Surrogate-model predictions for real and hypothetical materials (not simulated directly)

With ML-r²SCAN, we obtain for ordered PtTe1.5S0.5 in Pnma a shear modulus of 22 GPa.

Calculations on crystalline Zr3WC4 on amorphous Al2O3 with ML-r²SCAN (remark: a learned potential made the glass) yield a work of separation with slabs frozen at the interface geometry of 1.4 J/m^2.

Calculations on RaMoAs2O8 in C2/m with ML-HSE06 yield a high-frequency dielectric constant of 3.3.

With ML-r2SCAN+rVV10, we obtain for amorphous Hf56Sc29Zr15 oxide (remark: a learned potential made the glass) a Young's modulus of elasticity of 145 GPa.